Estimated by a model fitted to DFT

Task: estimate the ML-r2SCAN+rVV10 result for Ti$_2$AlC(0001)/Cu$_2$CdSnS$_4$(001) (remark: this method failed a lab check: work of separation).
Answer: work of separation (WoS) 3.49 J/m²

Q: What does ML-r2SCAN+rVV10 give for TmMg(100)/YCrO$_3$(001) (remark: this method failed a lab check: work of separation)?
A: The work of separation (WoS) is 3.2 J/m².

Q: What does ML-r2SCAN+rVV10 give for GaSb(100)/AgIn$_5$Se$_8$(001)?
A: The work of separation (WoS) is 0.64 J/m².

Q: What does ML-r2SCAN+rVV10 give for Sb$_2$S$_3$(101)/LiBr(100)?
A: The work of separation (WoS) is 0.21 J/m².

Task: estimate the ML-r2SCAN+rVV10 result for PtGe(001)/CoB(001).
Answer: work of separation (WoS) 3.25 J/m²

Task: estimate the ML-r2SCAN+rVV10 result for R-3m Pt2Te3(0001) on P42/nmc ZrO2(100) (remark: this method failed a lab check: work of separation).
Answer: work of separation (WoS) 0.51 J/m²

Task: estimate the ML-r2SCAN+rVV10 result for Hf$_3$Te$_2$(001)/PtP$_2$(100) (remark: this method failed a lab check: work of separation).
Answer: work of separation (WoS) 0.54 J/m²

Q: What does ML-r2SCAN+rVV10 give for I4/mcm TiSb2(110) on Ccce AuSn4(010)?
A: The work of separation (WoS) is 0.99 J/m².

Task: estimate the ML-r2SCAN+rVV10 result for PtTe(0001)/AuSn(10$\bar{1}$0).
Answer: work of separation (WoS) 0.72 J/m²

Q: What does ML-r2SCAN+rVV10 give for Ca$_4$P$_2$O(001)/CaSe(100)?
A: The work of separation (WoS) is 0.62 J/m².

Q: What does ML-r2SCAN+rVV10 give for Sb$_2$Te(0001)/CdP$_2$(100) (remark: this method failed a lab check: work of separation)?
A: The work of separation (WoS) is 0.46 J/m².

Task: estimate the ML-r2SCAN+rVV10 result for a film of Fe(110) on MnP-structured PtSi(210) (remark: this method has passed no lab check, and failed one on pairs that react).
Answer: interfacial cleavage energy 3.08 J/m²

Task: estimate the ML-r2SCAN+rVV10 result for YRh$_2$(110)/BaWO$_4$(112) (remark: this method failed a lab check: work of separation).
Answer: work of separation (WoS) 1.17 J/m²

Task: estimate the ML-r2SCAN+rVV10 result for Pm-3m ThTe(100) on Cmcm CaAg(010).
Answer: work of separation (WoS) 1.47 J/m²

Task: estimate the ML-r2SCAN+rVV10 result for Sc$_3$InN(110)/Pd$_2$Si(11$\bar{2}$1).
Answer: work of separation (WoS) 2.68 J/m²

Task: estimate the ML-r2SCAN+rVV10 result for a film of TiN(001) on Mo-terminated cubic perovskite-structured SrMoO$_3$(001) (remark: this method has passed no lab check, and failed one on pairs that react).
Answer: interfacial cleavage energy 1.87 J/m²

Task: estimate the ML-r2SCAN+rVV10 result for Nb$_5$Te$_4$(110)/LiTaO$_3$(11$\bar{2}$0) (remark: this method failed a lab check: work of separation).
Answer: work of separation (WoS) 0.78 J/m²

Q: What does ML-r2SCAN+rVV10 give for I4/mmm TiH2(101) on P6/mmm ZrB2(0001)?
A: The work of separation (WoS) is 5 J/m².

Task: estimate the ML-r2SCAN+rVV10 result for NiGe(001)/Ti(0001).
Answer: work of separation (WoS) 3.84 J/m²

Q: What does ML-r2SCAN+rVV10 give for DyNiSb(110)/Ga$_2$Se$_3$(010)?
A: The work of separation (WoS) is 1.34 J/m².

Q: What does ML-r2SCAN+rVV10 give for Fm-3m K2Te(111) on I-42d CuAlSe2(103)?
A: The work of separation (WoS) is 0.34 J/m².

Q: What does ML-r2SCAN+rVV10 give for V$_2$AlC(0001)/CuAu(001)?
A: The work of separation (WoS) is 4.09 J/m².

Task: estimate the ML-r2SCAN+rVV10 result for InTe(111)/KF(100) (remark: this method failed a lab check: work of separation).
Answer: work of separation (WoS) 0.22 J/m²

Task: estimate the ML-r2SCAN+rVV10 result for NaBr(100)/SrSi$_6$N$_8$(100).
Answer: work of separation (WoS) 0.64 J/m²

Q: What does ML-r2SCAN+rVV10 give for Pm-3n V3Sb(110) on Fm-3m Fe3Al(100)?
A: The work of separation (WoS) is 5.35 J/m².

Q: What does ML-r2SCAN+rVV10 give for Cmcm YSi(010) on P-3m1 MgAl2C2(0001) (remark: this method failed a lab check: work of separation)?
A: The work of separation (WoS) is 1.43 J/m².

Task: estimate the ML-r2SCAN+rVV10 result for Y$_4$C$_5$(010)/Sr$_3$GaN$_3$(0001) (remark: this method failed a lab check: work of separation).
Answer: work of separation (WoS) 1.92 J/m²

Q: What does ML-r2SCAN+rVV10 give for ZrTe$_2$(0001)/Ti$_3$AlN(110)?
A: The work of separation (WoS) is 2.1 J/m².

Q: What does ML-r2SCAN+rVV10 give for Cs(100)/NaMgAs(101) (remark: this method failed a lab check: work of separation)?
A: The work of separation (WoS) is 0.31 J/m².

Task: estimate the ML-r2SCAN+rVV10 result for Im-3m Cr(111) on P63/mmc Co(0001).
Answer: work of separation (WoS) 4.29 J/m²

Q: What does ML-r2SCAN+rVV10 give for GdAlO$_3$(100)/CaF$_2$(110)?
A: The work of separation (WoS) is 1.69 J/m².

Task: estimate the ML-r2SCAN+rVV10 result for Fd-3m ZrMo2(111) on Fm-3m Rh(111).
Answer: work of separation (WoS) 5.9 J/m²